Crystal, Symmetry, Method, Interband ε_2 at 0.75 eV
ScFe3N4, #221, ML-r2SCAN meta-GGA, 30
PdCuP, #216, ML-r2SCAN meta-GGA, 10
Cu2Si2GeAsPd2, #9, ML-r2SCAN meta-GGA, 35
BeCu2P2, #139, ML-r2SCAN meta-GGA, 18
ScTi19Al9CuPd4, #25, ML-r2SCAN meta-GGA, 52
La3NiIn10, #47, ML-r2SCAN meta-GGA, 44
Y2Ni2Ge, C2/c, ML-r2SCAN meta-GGA, 45
Pd4PtSn2, #12, ML-r2SCAN meta-GGA, 42